* tetragonal Sn (101) on orthorhombic ScAlO3 (001): ML-r2SCAN+rVV10 (remark: this method failed a lab check) ideal work of separation 0.71 J/m²
* Fd-3m HfW2(111) on P-62m CaAgP(10-10): ML-r2SCAN+rVV10 (remark: this method failed a lab check) ideal work of separation 3.76 J/m²
* Pnma YFeO3(100) on R-3m CaGa2As2(11-20): ML-r2SCAN+rVV10 (remark: this method failed a lab check) ideal work of separation 1.23 J/m²
* cubic Si (100) on orthorhombic Sb2Se3 (100): ML-r2SCAN+rVV10 (remark: this method failed a lab check) ideal work of separation 1.20 J/m²
* rock-salt LiI (100) on rock-salt LiI (110): ML-r2SCAN+rVV10 (remark: this method failed a lab check) ideal work of separation 0.33 J/m²
* Pm-3m ThTe(110) on Fm-3m TaN(100), fit 2: ML-r2SCAN+rVV10 (remark: this method failed a lab check) ideal work of separation 1.78 J/m²
* rhombohedral Ga2O3 (01-12) on monoclinic ScNbO4 (010): ML-r2SCAN+rVV10 (remark: this method failed a lab check) ideal work of separation 2.44 J/m²
* tetragonal NbPd3 (112) on orthorhombic GeSe (100): ML-r2SCAN+rVV10 (remark: this method failed a lab check) ideal work of separation 1.63 J/m²
* Pnma BaBr2(100) on P4mm BaTiO3(100): ML-r2SCAN+rVV10 (remark: this method failed a lab check) ideal work of separation 0.61 J/m²
* fcc Pt (100) on orthorhombic ZrGe2 (010), lattice match 3: ML-r2SCAN+rVV10 (remark: this method failed a lab check) ideal work of separation 4.93 J/m²
* β′-TaRu (101) on orthorhombic LaRh (010): ML-r2SCAN+rVV10 (remark: this method failed a lab check) ideal work of separation 2.74 J/m²
* tetragonal Nb5Se4 (110) on orthorhombic RuB2 (100): ML-r2SCAN+rVV10 (remark: this method failed a lab check) ideal work of separation 1.73 J/m²